Estimated by a model fitted to DFT

At the ML-estimated HSE06 level, a N-on-C substitution complexed with a S-on-C substitution (NC–SC) in 3C-SiC shows a pairing energy for (N_{C}–S_{C}) (q = +1) from N_{C} (q = +1) + S_{C} (q = +2) + 2 e⁻ (> 0 is attractive) of -0.11 eV.
According to estimated HSE06, an Al-on-Ga substitution complexed with a Si-on-N substitution (AlGa–SiN) in wurtzite GaN (No. 186) (remark: shallow levels aren't counted) has a donor ionization energy (+1/0) of 2.03 eV.
At the ML-estimated HSE06 level, a Nb-on-Hf substitution complexed with a Ta-on-Hf substitution (NbHf–TaHf) in HfO2 (No. 29) (remark: shallow levels aren't counted) shows an ε(+2/+1) − E_v of 3.69 eV.
At the ML-HSE06 level, a F-on-O substitution complexed with an interstitial K atom (F_{O}–K_{i}) in low quartz (SiO2) shows a pairing energy for p-type limit, E_F = E_v (> 0 is attractive) of -0.86 eV.
According to estimated HSE06, a missing O atom complexed with an interstitial Mn atom (V_{O}–Mn_{i}) in baddeleyite (ZrO2) has a pairing energy for (V_{O}–Mn_{i}) (q = -2) from V_{O} (q = -1) + Mn_{i} (q = -1) (> 0 is attractive) of 0.96 eV.
At the estimated HSE06 level, Ga on Si's site next to La on Si's site in diamond cubic Si (Fd-3m) (remark: shallow levels aren't counted) shows a donor ionization energy (+1/0) of 0.82 eV.
At the ML-predicted HSE06 level, an interstitial C atom complexed with an interstitial Mn atom (C_{i}–Mn_{i}) in corundum (Al2O3) shows a pairing energy for (C_{i}–Mn_{i}) (q = +1) from C_{i} (q = 0) + Mn_{i} (q = +1) (> 0 is attractive) of 2.07 eV.
At the surrogate r²SCAN level, vanadium migration by the interstitial mechanism in Ga2O3 (C2/m) (β-phase, charge +5) shows a migration barrier of 1.08 eV.
According to estimated r²SCAN, Cl migration by the vacancy mechanism in AlN (P63mc) (wurtzite, on N's site, paired with a vacancy of N, charge +3) has a migration barrier of 4.56 eV.
According to ML-HSE06, substitutional Be complexed with substitutional Bi (BeC–BiC) in diamond (C) has a pairing energy for p-type limit, E_F = E_v (> 0 is attractive) of 5.35 eV.